Estimates from a network trained on simulations for materials that may not exist (not simulated directly):

| Compound | Space group | Functional | Static permittivity |
|---|---|---|---|
| TiGe2O6 | P42/mnm | ML-r²SCANh | 24.0 |
| Cu2Si2O5 | Aea2 | ML-r²SCAN, with HSE06's ε∞ | 4.82 |
| WCs2Br2F4 | I4/mmm | ML-PBEsol+U | 6.17 |
| TiCaOC | Pnma | ML-r²SCAN and HSE06 | 23.9 |
| V4FeNiO12 | P-1 | ML-DFT (r2SCAN) | 10.9 |
| Mn3NF3 | C2/c | ML-r²SCAN+U and HSE06 | 12.1 |
| PdNiScSeS3 | P-1 | ML-DFT (r2SCAN) | 22.5 |
| WTe3O12 | R-3 | ML-r²SCAN and PBEsol | 24.2 |
| Ag2Sr2TeOF2 | P4mm | ML-DFT (r2SCAN) | 14.5 |
| KBiF6 | R-3 | ML-DFT (r2SCAN) | 5.43 |
| RbK5Si12O27 | P321 | ML-r²SCAN and r²SCAN+rVV10 | 6.32 |
| Sc4Ba3O9 | R3 | ML-DFT (r2SCAN) | 31.3 |
| Ca3TeO6 | P21/c | ML-DFT (r2SCAN) | 14.0 |
| RuRb3F6 | P-1 | ML-r²SCANh | 5.84 |
| CuCrO2 (copper(I) chromite) | C2 | ML-DFT (r2SCAN) | 9.8 |
| Ca8As2S5 | Cmc21 | ML-r²SCAN and r²SCAN+rVV10 | 13.7 |
| CuMg2P2O8 | P-1 | ML-r²SCAN and HSE06 | 5.93 |
| Mo2SiO4 | Fddd | ML-r²SCAN+U and HSE06 | 9.1 |
| PaTlBr6 | R-3m | ML-r²SCAN+rVV10 | 10.1 |
| SnCu2GeS4 | Pmn21 | ML-DFT (r2SCAN) | 16.9 |
| AgGa3Al6As8S2 | P4/nmm | ML-hybrid DFT (HSE06) | 10.8 |
| NdBCS | Cmce | ML-r²SCAN and HSE06 | 18.3 |
| MgBeSi2As4 | Pc | ML-DFT (r2SCAN) | 11.0 |
| CrMnHfLi3O6 | P-4m2 | ML-r²SCAN+U, with HSE06's ε∞ | 21.6 |
| CoNiZnF6 | P-31c | ML-r²SCAN+U and HSE06 | 6.21 |
| Au4AgI3Cl2 | C2221 | ML-HSEsol | 5.88 |
| Ca2Sr2Sb2O | I4/mmm | ML-r²SCAN and r²SCAN+rVV10 | 17.1 |
| BaCuSeF | P4/nmm | ML-DFT (r2SCAN) | 13.0 |
| Cs3SnPo3 | C2/m | ML-r²SCAN and r²SCAN+rVV10 | 9.1 |
| Si2O13S3 | R-3c | ML-DFT (r2SCAN) | 5.04 |
| Co2Mg3O6 | C2/c | ML-r²SCAN+U and HSE06 | 9.6 |
| Ba2SrIn2O6 | I4/mmm | ML-DFT (r2SCAN) | 21.2 |